compound & symmetry & theory & R(633 nm) [%] \\
\hline
Ca$_3$AgGa$_3$ & C2/m & ML-r²SCAN & 58.6 \\